1. Si0.5Ge0.4375Sn0.0625/Si on Ge(110): ML-HSE06 + spin-orbit coupling (remark: this method failed a lab check) valence band offset (Si0.5Ge0.4375Sn0.0625 relative to Si) 0.29 eV